- La₂Ac₄O₆Te₃ (space group Fmmm, no. 69): ML-r2SCAN meta-GGA αe 2.26
- LuY₇O₁₂ (space group I2₁2₁2₁, no. 24): ML-r2SCAN meta-GGA αe 1.87
- YbY₇O₁₂ (space group I2₁2₁2₁, no. 24): ML-r2SCAN meta-GGA αe 6.9
- SrPd(BrO₃)₄ (space group P1, no. 1): ML-r2SCAN meta-GGA αe 8.6
- ZrAsO₄ (space group Cm, no. 8): ML-r2SCAN meta-GGA αe 3.09
- Cu₂ScAlO₄ (space group P312, no. 149): ML-r2SCAN meta-GGA αe 1.15
- LaYO₃ (space group R3̄, no. 148): ML-r2SCAN meta-GGA αe 2.16
- Al₃Zn₂InSe₆S₂ (space group P1̄, no. 2): ML-r2SCAN meta-GGA αe 0.71
- LiMgN (space group P21/c): ML-r2SCAN meta-GGA αe 0.93
- Li₃SmI₆ (space group P2₁, no. 4): ML-r2SCAN+rVV10 and r2SCAN αe 4.6
- AgCuSc2S4 (space group I-4): ML-r2SCAN meta-GGA αe 0.98
- Cu₂HfS₃ (space group C2/m, no. 12): ML-r2SCAN+rVV10 and r2SCAN αe 0.77
- CdZnO₂ (space group Cm, no. 8): ML-r2SCAN meta-GGA αe 0.41
- Sr₂CaSnSe₄ (space group P2/m, no. 10): ML-r2SCAN+rVV10 and r2SCAN αe 1.83
- BaHfSi₃O₉ (space group P6̄c2, no. 188): ML-r2SCAN meta-GGA αe 3.00
- SrAlH₅ (space group Pna2₁, no. 33): ML-r2SCAN meta-GGA αe 1.93
- Zn₂SbO₃(PO₄) (space group Cm, no. 8): ML-r2SCAN meta-GGA αe 2.29
- BaZr2O5 (space group R3): ML-r2SCAN meta-GGA αe 3.8
- Sb₄Se₃O₃ (space group Pmc2₁, no. 26): ML-r2SCAN+rVV10 and r2SCAN αe 1.48
- Ag₂MnGeS₄ (space group Pmn2₁, no. 31): ML-r2SCAN meta-GGA αe 0.50
- Fr2O (space group R-3m): ML-r2SCAN+rVV10 and r2SCAN αe 1.63
- ErY2O4Br (space group P4/mmm): ML-r2SCAN meta-GGA αe 2.54
- Bi₄Ge₅RuO₁₈ (space group P1, no. 1): ML-r2SCAN meta-GGA αe 7.2
- Ca₃LaP₃ (space group Pnma, no. 62): ML-r2SCAN meta-GGA αe 1.14
- Mg₃CdIn₈Se₁₆ (space group R3m, no. 160): ML-r2SCAN+rVV10 and r2SCAN αe 0.38
- LuF₃ (space group R3̄c, no. 167): ML-r2SCAN meta-GGA αe 4.0
- CsSmO2 (space group R-3m): ML-r2SCAN+rVV10 and r2SCAN αe 2.45
- CaCdSi₂P₄ (space group I4̄, no. 82): ML-r2SCAN meta-GGA αe 0.58
- Sc₄In₄O₁₁ (space group P4/n, no. 85): ML-r2SCAN meta-GGA αe 2.44
- ZnZrF6 (space group R-3): ML-r2SCAN meta-GGA αe 12.0
- MgPbTa₂O₈ (space group P2, no. 3): ML-r2SCAN meta-GGA αe 2.53
- BeCdSn₂P₄ (space group I4̄, no. 82): ML-r2SCAN+rVV10 and r2SCAN αe 0.130